{"formula": "CeMoN3", "sg": "Pnma, orthorhombic", "xc": "ML-PBEsol", "formation energy [eV/atom]": -1.07}
{"formula": "NaYSi2O", "sg": "R-3m, rhombohedral", "xc": "ML-r2SCAN", "formation energy [eV/atom]": -1.42}
{"formula": "Ta2TiFeAs4", "sg": "P4/nmm, tetragonal", "xc": "ML-r2SCAN", "formation energy [eV/atom]": -0.51}
{"formula": "Ti2Ru5Pt2", "sg": "P3m1, trigonal", "xc": "ML-PBEsol", "formation energy [eV/atom]": -0.38}